Output of a DFT surrogate for real and hypothetical materials (not first-principles results):

La4Cu4Bi3Sb (P63/mmc) by ML-r2SCAN meta-GGA -> transverse elastic wave velocity vt 2.21 km s⁻¹